Task: estimate the ML model of a dielectric-dependent hybrid + spin-orbit coupling result for the LaSc0.25Ga0.75O3/Pb0.5Ba0.5TiO3 interface grown on SrTiO3(001) (remark: this method failed a lab check).
Answer: conduction band offset E_c(second layer) − E_c(first layer) -3.0 eV

Q: What does ML-r2SCAN+rVV10 give for BaVNbS6 in P3, #143?
A: The m_e* is 4 mₑ.